the iridium palladium silicide IrPdSi4 (P4/mmm) was studied in ML-r2SCAN meta-GGA, where its interband ε2 (1 eV) equals 24.
Within ML-r2SCAN meta-GGA, the Zr-Pt compound Zr5Pt (P4/mmm) is found to have an interband ε2 (1 eV) of 45.
Within ML-r2SCAN meta-GGA, the Ba-Sr-Pd-In compound BaSrPd2In2 (P-3m1) is found to have an interband ε2 (1 eV) of 22.
Within ML-r2SCAN meta-GGA, Sr2Pd3GaIn4 (P-4m2) is found to have an interband ε2 (1 eV) of 32.
Within ML-r2SCAN meta-GGA, Pb7Pt2S2 (Imm2) is found to have an interband ε2 (1 eV) of 30.
Within ML-r2SCAN meta-GGA, the Y-Al-Zn-Ga compound Y2Al3Zn4Ga (P-4m2) is found to have an interband ε2 (1 eV) of 25.
the copper gallium germanide Cu6GaGe (P-6m2) was studied in ML-r2SCAN meta-GGA, where its interband ε2 (1 eV) equals 21.
Within ML-r2SCAN meta-GGA, Hf6 Ni1 O2 Si3 (C2/m) is found to have an interband ε2 (1 eV) of 31.
Within ML-r2SCAN meta-GGA, the hafnium rhodium silicide HfRhSi4 (F-43m) is found to have an interband ε2 (1 eV) of 29.
Within ML-r2SCAN meta-GGA, the Ba-Ca-La-Ir compound BaCaLa2Ir (P4/mmm) is found to have an interband ε2 (1 eV) of 28.
Within ML-r2SCAN+rVV10, the cobalt silver antimonide CoAg6Sb2 (P-62m) is found to have an interband ε2 (1 eV) of 41.
Within ML-r2SCAN meta-GGA, As1 Se3 Sn1 (R3m) is found to have an interband ε2 (1 eV) of 8.
Within ML-r2SCAN meta-GGA, the Ta-Ga-Sn compound TaGaSn (P4/nmm) is found to have an interband ε2 (1 eV) of 22.
the Sr-Au-Sc compound SrAuSc (Pnma) was studied in ML-r2SCAN meta-GGA, where its interband ε2 (1 eV) equals 28.
Within ML-r2SCAN meta-GGA, the Pd-Rh-Sc compound Pd4Rh4Sc (I4/mmm) is found to have an interband ε2 (1 eV) of 59.
AgNiZn2 (Fm-3m) was studied in ML-r2SCAN meta-GGA, where its interband ε2 (1 eV) equals 5.5.
the Sc-Rh-Pd-Cu compound Sc4RhPdCu2 (R-3m) was studied in ML-r2SCAN meta-GGA, where its interband ε2 (1 eV) equals 16.
the La-Ni-Rh compound La12Ni6Rh (Im-3) was studied in ML-r2SCAN meta-GGA, where its interband ε2 (1 eV) equals 45.
Au1 Se1 Si1 (C2/m) was studied in ML-r2SCAN+rVV10, where its interband ε2 (1 eV) equals 4.7.
the Ba-Zn-Ga compound Ba2Zn2Ga3 (C2/m) was studied in ML-r2SCAN meta-GGA, where its interband ε2 (1 eV) equals 24.
Within ML-r2SCAN meta-GGA, Cd7 In21 Nb3 Pd2 Sn14 (P4/mmm) is found to have an interband ε2 (1 eV) of 73.
the Nb-Au-Al compound NbAuAl (P63/mmc) was studied in ML-r2SCAN meta-GGA, where its interband ε2 (1 eV) equals 34.
BPd7 (I4/mmm) was studied in ML-r2SCAN meta-GGA, where its interband ε2 (1 eV) equals 46.
Within ML-r2SCAN+rVV10, the tantalum palladium telluride Ta4Pd3Te16 (C2/m) is found to have an interband ε2 (1 eV) of 24.